Provenance: each value below was estimated by a machine-learned model emulating the named method, and none was calculated or measured. Some random noise has been added.

For the Sb-on-Mo substitution immediately neighbouring one Zr atom adsorbed on the sheet in monolayer MoTe2, estimated HSE06 gives the neutral-state binding energy as 2.30 eV.
Estimated HSE06 predicts the binding energy (cost of moving the two defects far apart, all species neutral) for the first-neighbour pair formed by an extra C atom on the monolayer and the Li_Te substitutional defect in monolayer MoTe2 to be about 2.6 eV.
Going by estimated HSE06, the pair binding energy (energy of the isolated neutral defects minus that of the neutral pair) for one Ti atom in an interstitial position next to Sr occupying one Al site in wurtzite AlN should be about 5.02 eV.
The predicted pairing energy (isolated neutral defects minus neutral pair, positive if bound) for a single Na interstitial and a single Zn vacancy on neighbouring sites in zinc-blende ZnTe, using estimated HSE06, is 3.4 eV.
Checked the estimated HSE06 binding energy (separated minus paired, all defects neutral) for the nearest-neighbour configuration of a single P atom replacing Mo and a single H atom replacing Mo in monolayer MoTe2 and got 1.24 eV.
Note that the estimated HSE06 pair dissociation energy (energy needed to split the neutral pair into isolated neutral defects) for a complex of a vacancy left by a missing In atom and P on the As sublattice at nearest-neighbour separation in In0.5Ga0.5As, with In and Ga in alternate (001) planes (the real alloy is mostly random) is 0.28 eV.
Applied to the nearest-neighbour pair of one Zr atom in place of a host Zn atom and interstitial Ni in zinc-blende ZnTe, estimated HSE06 gives the defect binding energy (pair and separate parts all uncharged, positive means bound) as 1.81 eV.
The pair binding energy (energy of the isolated neutral defects minus that of the neutral pair) for substitutional Cl on the S site paired with Br on the S sublattice at nearest-neighbour distance in bulk 2H-MoS2, according to estimated HSE06, is 0.7 eV.
